Machine-learning estimates for known or invented materials:

Compound & Method & Remark & Result \\
\hline
amorphous SiAsSeS (atomic ratio Si:As:Se:S = 22:27:10:41) & ML-DFT-HSE06 & a learned potential made the glass & predicted gap without tail states 2.8 eV \\
amorphous GaAsTe (atomic ratio Ga:As:Te = 8:51:41) & ML-r2SCAN+D3 & a learned potential made the glass & predicted gap without tail states 1.1 eV \\
amorphous AlAsTeSe (atomic ratio Al:As:Te:Se = 8:51:19:22) & ML-r2SCAN+D3 & a learned potential made the glass & predicted gap without tail states 1.3 eV \\
amorphous Y$_{20.4}$Si$_{14.5}$Al$_{2.2}$O$_{62.9}$ & ML-DFT-r2SCAN & a learned potential made the glass & predicted gap with tail states 4.6 eV \\
amorphous Si$_{20.1}$La$_{12.9}$Al$_{2.9}$O$_{64}$ & ML-DFT-r2SCAN & a learned potential made the glass & predicted gap with tail states 4.5 eV \\
amorphous La59Sb41 oxide & ML-DFT-r2SCAN & a learned potential made the glass & predicted gap with tail states 3.3 eV \\
amorphous La$_{27.3}$Si$_{10.6}$O$_{62.1}$ & ML-DFT-r2SCAN & a learned potential made the glass & predicted gap with tail states 4.2 eV \\
amorphous Si$_{18.2}$Al$_{18.2}$O$_{63.6}$ & ML-DFT-r2SCAN & a learned potential made the glass & predicted gap with tail states 4.6 eV \\
amorphous La$_{21.8}$Al$_{14}$Mg$_{5.3}$O$_{58.9}$ & ML-DFT-r2SCAN & a learned potential made the glass & predicted gap with tail states 4.0 eV \\
amorphous Si$_{17.3}$Mg$_{12.7}$Ta$_{8.5}$O$_{47.3}$N$_{14.1}$ & ML-DFT-r2SCAN & a learned potential made the glass & predicted gap with tail states 3.0 eV \\
amorphous Al43S26Ta25Ti6 oxide & ML-DFT-HSE06 & a learned potential made the glass & predicted gap with tail states 4.6 eV \\
amorphous Si$_{22.8}$Mg$_{6.6}$Al$_{5.1}$La$_{2.2}$O$_{63.2}$ & ML-DFT-r2SCAN & a learned potential made the glass & predicted gap with tail states 4.4 eV \\
amorphous GaGeSbTe (atomic ratio Ga:Ge:Sb:Te = 11:17:21:51) & ML-DFT-HSE06 & a learned potential made the glass & predicted gap without tail states 1.3 eV \\
amorphous Al$_{23}$Ti$_{9.1}$Si$_{7.5}$O$_{45.2}$N$_{15.1}$ & ML-DFT-HSE06 & a learned potential made the glass & predicted gap with tail states 3.4 eV \\
amorphous GaAsSeS (atomic ratio Ga:As:Se:S = 22:22:35:21) & ML-DFT-HSE06 & a learned potential made the glass & predicted gap without tail states 2.2 eV \\
amorphous Si$_{17.2}$Al$_{13.1}$Sc$_{4.9}$Y$_{2.2}$O$_{58.9}$N$_{3.8}$ & ML-DFT-r2SCAN & a learned potential made the glass & predicted gap with tail states 3.9 eV \\